{"formula": "Nb₂CS₂/1L-WSSe (S side down) contact", "xc": "ML-r2SCAN+rVV10 with HSE06 band edges", "remark": "this method failed a lab check", "Schottky barrier to the conduction band [eV]": 1.51}
{"formula": "Rh(001) on Sc2O3(110) (bixbyite structure)", "xc": "ML-r2SCAN+rVV10", "remark": "this method failed a lab check", "separation work [J m⁻²]": 1.67}
{"formula": "TmCo₃O₆", "sg": "No. 14", "xc": "ML-DFT-r2SCAN", "bulk elastic modulus [GPa]": 231}
{"formula": "PbPd₂F₅", "sg": "No. 60", "xc": "ML-r2SCAN+U", "E_form [eV/atom]": -1.72}
{"formula": "amorphous Se oxynitride with 32% N", "xc": "an ML model of a learned potential", "density (d) [g/cm3]": 3.75}
{"formula": "LiTaCl₆", "sg": "No. 148", "case": "chlorine self-interstitial (Clᵢ)", "xc": "ML-DFT-HSE06", "remark": "further charges may be stable", "(-/0) thermodynamic transition level above the valence band edge [eV]": 2.28}
{"formula": "MnCoAg₄At₄I₄", "sg": "No. 111", "xc": "ML-r2SCAN+U+rVV10", "hole effective mass [m₀]": 1.08}
{"formula": "β-AlInₓGa₁₋ₓO₃ (x = 0.25)/β-Ga₂O₃ heterojunction, strained to β-Al₀.₂₅In₀.₂₅Ga₁.₅O₃ (010)", "xc": "an ML model of a dielectric-dependent hybrid + spin-orbit coupling", "remark": "this method failed a lab check", "band offset VBM(β-AlIn₀.₂₅Ga₀.₇₅O₃) − VBM(β-Ga₂O₃) [eV]": -0.09}
{"formula": "50.3SiO₂–40.4CaO–9.3B₂O₃ glass (mol%)", "xc": "ML-DFT-r2SCAN", "remark": "a learned potential made the glass", "static dielectric constant": 7.36}
{"formula": "YMgAuGa", "sg": "No. 216", "xc": "ML-DFT-r2SCAN", "bulk elastic modulus [GPa]": 79}
{"formula": "Pd(001) on ZnTiO3(0001) (ilmenite structure)", "xc": "ML-r2SCAN+rVV10 with HSE06 band edges", "Schottky barrier to the conduction band [eV]": 2.43}
{"formula": "P63/mmc Tc(10-10) on Cc Ga2S3(010)", "xc": "ML-r2SCAN+rVV10 with HSE06 band edges", "remark": "this method failed a lab check", "Schottky barrier to the conduction band [eV]": 1.24}
{"formula": "V₂Pd(001) slab", "sg": "No. 69", "xc": "ML-DFT-r2SCAN", "work function Φ [eV]": 4.49}
{"formula": "antifluorite Na₂Te(111) on a cubic Rb₂S(111) substrate", "xc": "ML-r2SCAN+rVV10 with HSE06 band edges", "band offset VBM(Na₂Te) − VBM(Rb₂S) [eV]": 0.25}
{"formula": "La₀.₅₂B₀.₂₈Si₀.₂O₀.₉₉₂N₀.₄₀₅ glass", "xc": "ML-r2SCAN+rVV10", "remark": "a learned potential made the glass", "formation energy relative to the pure elements [eV/atom]": -2.77}
{"formula": "InₓAl₁₋ₓSb (x = 0.0625)/AlAs₁₋ₓSbₓ (x = 0.875) heterojunction, strained to InAs (001)", "xc": "ML-HSE06 + spin-orbit coupling", "remark": "this method failed a lab check", "band offset CBM(AlAs₀.₁₂₅Sb₀.₈₇₅) − CBM(In₀.₀₆₂₅Al₀.₉₃₇₅Sb) [eV]": -0.01}
{"formula": "Sc6Ir5Pd", "sg": "P42/nnm", "xc": "ML-DFT-r2SCAN", "estimated VBM–CBM gap [eV]": 0.00}
{"formula": "Li₂LaGa", "sg": "No. 225", "xc": "ML-DFT-r2SCAN", "bulk elastic modulus [GPa]": 38.5}
{"formula": "InP(100) covered by Nb₂AlC", "xc": "ML-r2SCAN with HSE06 band edges", "remark": "this method failed a lab check", "Schottky barrier to the conduction band [eV]": 0.20}
{"formula": "LaScₓY₁₋ₓO₃ (x = 0.75)/BaSnO₃ heterojunction, strained to BaHf₀.₂₅Sn₀.₇₅O₃ (001)", "xc": "an ML model of a dielectric-dependent hybrid + spin-orbit coupling", "remark": "this method failed a lab check", "band offset CBM(BaSnO₃) − CBM(LaSc₀.₇₅Y₀.₂₅O₃) [eV]": -3.69}
{"formula": "Ge(100) covered by ZrIr₂", "xc": "ML-r2SCAN with HSE06 band edges", "remark": "this method failed a lab check", "Schottky barrier to the conduction band [eV]": 0.43}
{"formula": "LaGaGe", "sg": "P63/mmc", "xc": "ML-DFT-r2SCAN", "remark": "without LO-TO splitting", "maximum zone-center phonon frequency (no LO-TO splitting) [cm-1]": 227}
{"formula": "Lu₂TaZn₂Pd(10-11) slab", "sg": "No. 160", "xc": "ML-r2SCAN+rVV10", "work function Φ [eV]": 3.46}
{"formula": "MgSnS₂", "sg": "No. 160", "xc": "ML-DFT-r2SCAN", "bulk elastic modulus [GPa]": 41.4}
{"formula": "Mg₃Ga₉Ag₃Au₇(100) slab", "sg": "No. 111", "xc": "ML-DFT-r2SCAN", "r²SCAN adsorption energy of CO [eV]": -0.49}
{"formula": "rhombohedral CdCN₂(01-12) on a rhombohedral Ga₂O₃(0001) substrate", "xc": "ML-r2SCAN+rVV10 with HSE06 band edges", "band offset VBM(CdCN₂) − VBM(Ga₂O₃) [eV]": 1.41}
{"formula": "KYS₂", "sg": "No. 166", "case": "sulfur self-interstitial (Sᵢ), defect formation energy minimized over growth conditions", "xc": "ML-r2SCAN+rVV10 with HSE06 band edges", "remark": "further charges may be stable", "formation energy ΔE_f with the Fermi level at the center of the bandgap [eV]": 1.58}
{"formula": "NaNbO₂", "sg": "No. 187", "case": "absolute temperature 300 K", "xc": "ML-DFT-r2SCAN", "lattice thermal conductivity κ_l in the absence of isotopic disorder [W m⁻¹ K⁻¹]": 36}
{"formula": "hafnium oxide (HfO₂)", "sg": "No. 14", "case": "hafnium-site lanthanum (LaHf)", "xc": "ML-r2SCAN with HSE06 band edges", "remark": "further charges may be stable", "(-/0) thermodynamic transition level above the valence band edge [eV]": 0.75}
{"formula": "PdGeTeO₆", "sg": "No. 163", "case": "neutral oxygen vacancy (VO), oxygen chemical potential at its upper limit", "xc": "ML-DFT-r2SCAN", "formation energy E_f [eV]": 2.91}
{"formula": "Ba₄VCrO₈", "sg": "No. 148", "xc": "ML-r2SCAN+rVV10", "effective mass of electrons [m₀]": 5.5}
{"formula": "Zn0.4375Cd0.5625Se/Hg0.375Zn0.625S0.3125Te0.6875 on InP(001)", "xc": "ML-HSE06 + spin-orbit coupling", "remark": "this method failed a lab check", "band offset CBM(Hg₀.₃₇₅Zn₀.₆₂₅S₀.₃₁₂₅Te₀.₆₈₇₅) − CBM(Zn₀.₄₃₇₅Cd₀.₅₆₂₅Se) [eV]": 0.01}